Machine-learning estimates, not calculations

formula	functional	remark	work of separation per unit area [J/m²]
cubic VN(100)/cubic V(111) interface	ML-estimated r²SCAN+rVV10	-	3.89
cubic TiW(100) [bcc (100)]/tetragonal Mo5Si3(110) interface	ML-estimated r²SCAN+rVV10	-	4.37
Pnnm RuSb2(010) on R-3m TlSbTe2(01-12)	ML-estimated r²SCAN+rVV10	-	0.74
cubic HfIr3(111)/cubic Cu(110) interface	ML-estimated r²SCAN+rVV10	-	3.94
cubic MgAu(110)/hexagonal BeO(11-20) interface	ML-estimated r²SCAN+rVV10	this method failed a lab check: work of separation	0.58
hexagonal NbN(10-10)/cubic ZrCoBi(110) interface	ML-estimated r²SCAN+rVV10	this method failed a lab check: work of separation	2.33
W(111) (Im-3m)/hexagonal Ti3SiC2(0001) interface	ML-estimated r²SCAN+rVV10	-	4.46
cubic TbZn(110)/orthorhombic BiGaO3(001) interface	ML-estimated r²SCAN+rVV10	this method failed a lab check: work of separation	2.32